ML estimates for materials that may not exist (not simulated directly).

With ML-r2SCAN meta-GGA, we obtain for a pair of Y_Mg and Mg_Y antisite defects in cubic Ir$_{2}$Mg$_{2}$HoY$_{7}$ [#216] (charge: 0) a ΔE for site exchange of a nearby atom pair of 0.78 eV. Calculations on orthorhombic NiIr$_{6}$W$_{5}$ [#71] with ML-r2SCAN meta-GGA yield a predicted band gap E$_{g}$ of 0.00 eV. Calculations on rhombohedral CaPdF$_{6}$ (01$\bar{1}$2) covered by SnSe (010) [Cmcm] with ML-r²SCAN+rVV10 with HSE06 band edges yield an E$_{v}$(SnSe) - E$_{v}$(CaPdF$_{6}$) of 3.53 eV. With ML-HSE06+SOC, we obtain for the In$_{x}$Ga$_{1-x}$As (x = 0.5625)/Hg$_{0.25}$Cd$_{0.75}$Se$_{0.875}$Te$_{0.125}$ heterojunction, coherently strained to (001)-oriented InAs (remark: this method failed a lab check) an E$_{c}$(Hg$_{0.25}$Cd$_{0.75}$Se$_{0.875}$Te$_{0.125}$) - E$_{c}$(In$_{0.5625}$Ga$_{0.4375}$As) of 0.00 eV. With ML-r²SCAN+U+rVV10 and HSE06, we obtain for rhombohedral CH$_{2}$MgO$_{3}$ [#148] a total (electronic + ionic) dielectric constant of 4.40. With ML-r2SCAN meta-GGA, we obtain for orthorhombic Al$_{3}$Ba$_{2}$Ge [#25] a heat of formation of -0.45 eV atom⁻¹. With ML-r²SCAN+rVV10, we obtain for amorphous Nb32Se27Te30Sb11 (remark: a learned potential made the glass) a dens. of 5.77 g/cm³. Calculations on the (100) facet of orthorhombic dysprosium sesquioxide (Dy$_{2}$O$_{3}$) [#60] (from the bulk band edges) with ML-r2SCAN meta-GGA (remark: 4f levels left out) yield an ionization energy of 4.95 eV.